Approximate values: calculated results with some random noise added.

Going by approximate HSE06, the complex binding energy (neutral pair from neutral constituents, positive = bound) for C on O's site next to Si on Hf's site in HfZrO4 (Pc, an ordered alloy) should be 1.10 eV.
Within the approximate PBE0 approximation, the (2+/0) defect level above the top of the valence band for the S–O complex (S_O–Oᵢ) in baddeleyite-type HfO₂ (remark: S_O–O_i(+2) has rearranged away from the named sites; S_O–O_i(0) has rearranged away from the named sites) takes the value about 3.7 eV.
The approximate r²SCAN data give the (+/2-) defect level above the top of the valence band for the Zr–vacancy complex (Zr_Sc–V_Sc) in cubic Sc₂O₃ (Ia-3, No. 206) (remark: the host may rearrange around Zr_Sc–v_Sc(+1)) as 1.43 eV.
With exchange and correlation described by approximate r2SCAN+rVV10 with HSE06 band edges, the conduction-band edge of Nd₂O₂Se above that of CsH for the Nd₂O₂Se(01-11)/CsH(100) interface (remark: 4f levels left out) is 0.1 eV.
For reference, the approximate HSE06 + spin-orbit coupling valence-band edge of GaAs₀.₂₅Sb₀.₇₅ above that of GaAs₀.₆₂₅Sb₀.₃₇₅ for the interface of GaAs₁₋ₓSbₓ (x = 0.75) with GaAs₁₋ₓSbₓ (x = 0.375), coherently strained to (001)-oriented InP is about 0.31 eV.
With the approximate r2SCAN+rVV10 with HSE06 band edges functional, the conduction-band edge of SnS₂ above that of ZrSSe for SnS2 on ZrSSe works out to 0.35 eV.
If approximate HSE06 is used for Pb incorporated on Ge or Si sites at the boundary between the Si₀.₇₅Ge₀.₂₅ layer and the underlying Si(001) (1.69×10¹⁴ cm⁻²) (remark: the alloy is an ordered stand-in), the resulting change in the band offsets of Si₀.₇₅Ge₀.₂₅ relative to Si is about 0.01 eV.
Note on Zn incorporated on Al or Ga sites at the Al₀.₂₅Ga₀.₇₅As/GaAs(001) heterojunction interface (0.78×10¹⁴ cm⁻²): bulk-to-interface segregation energy ΔE_seg (GaAs bulk reference) with approximate r²SCAN is 0.07 eV.
Based on approximate r²SCAN, the maximum saddle-point energy of jumps in which the solute moves for diffusion of O-site F via O vacancies in wurtzite BeO (q = +1) (remark: At the highest saddle the closed shell isn't the lowest electronic state) is estimated at about 4.33 eV.
For the segregation energy per defect of a (10-13) grain boundary in Ru with its roomy atom taken out and its tight atom taken out, in a 2-fold cell, approximate r²SCAN yields about -0.26 eV.
The entry for the interface of InAs₁₋ₓSbₓ (x = 0.5) with InₓAl₁₋ₓSb (x = 0.5625), coherently strained to (001)-oriented In₀.₃₇₅Al₀.₆₂₅Sb records the approximate HSE06 + spin-orbit coupling conduction-band edge of In₀.₅₆₂₅Al₀.₄₃₇₅Sb above that of InAs₀.₅Sb₀.₅ as about 1.0 eV.
